# Estimates from a network trained on simulations (not first-principles results)

Within ML-DFT (r2SCAN), a ScGa/diamond(110) Schottky junction is found to have an interface energy per unit area of 3.09 J/m².

As9Te68S23 glass was studied in ML-r2SCAN+rVV10 (remark: a learned potential made the glass), where its formation energy per atom equals 0.10 eV atom⁻¹.